Predictions of a model fitted to DFT for real and hypothetical materials:

crystal, space group, case, functional, heat of solution from its element [eV]
Mn, I-43m, dilute Si solute, ML-r2SCAN meta-GGA, -0.95